formula & functional & VBO (film relative to the substrate) [eV] \\
\hline
film of wurtzite-stannite Cu$_2$HgSiSe$_4$(110) on cubic Mg$_2$Si(110) & ML-r²SCAN+rVV10 with HSE06 band edges & -0.81 \\
film of orthorhombic LaFeO$_3$(110) on orthorhombic BaCO$_3$(100) & ML-r²SCAN+rVV10 with HSE06 band edges & 1.08 \\
Fm-3m CaF2(110) on P-3m1 SrMg2Sb2(0001) & ML-r²SCAN+rVV10 with HSE06 band edges & -6.63 \\
I4/mmm Cs2HgO2(001) on Pm-3m LaAlO3(110) & ML-r²SCAN+rVV10 with HSE06 band edges & 3.12 \\
film of tetragonal ThOSe(001) on tetragonal AgInSe$_2$(101) & ML-r²SCAN+rVV10 with HSE06 band edges & -0.46 \\
film of rhombohedral Sr$_2$NBr(10$\bar{1}$1) on tetragonal MgF$_2$(110) & ML-r²SCAN+rVV10 with HSE06 band edges & 6.58 \\
film of cubic LaAlO$_3$(110) on rhombohedral LiTaO$_3$(11$\bar{2}$0) & ML-r²SCAN+rVV10 with HSE06 band edges & 0.56 \\
film of rhombohedral BaTiF$_6$(11$\bar{2}$0) on cubic Xe(110) & ML-r²SCAN+rVV10 with HSE06 band edges & -2.75 \\